Estimated by a model fitted to DFT

With ML-predicted r2SCAN+rVV10, we obtain for Pb(001) on N-ended Ta2N(−12−11) (remark: this method has passed no lab check, and failed one on pairs that react) an ideal work of separation of 1.49 J/m2.

With ML-predicted r2SCAN+rVV10, we obtain for Ni2Si(001) deposited on PdHg(111) an ideal work of separation of 3.23 J/m2.